Compound  Symmetry  Theory  Mass density [g/cm^3]
ordered SnSe0.5S0.5  R3m, #160  ML-r²SCAN+rVV10  5.37
YCl2  P63/mmc  ML-r²SCAN+rVV10  3.47
PuTiB4S10  P-1, #2  ML-r²SCAN+rVV10  3.60
Ca3Zn2Nb4  C2/m, #12  ML-r²SCAN  4.95
HfZn4  Imma  ML-r²SCAN  9.3
Ba2TlNbO6  Fm-3m  ML-r²SCAN  7.43
AuPdCu  Cmcm, #63  ML-r²SCAN  13.8
Ag3Be2AuN2O8  P-4  ML-r²SCAN  5.82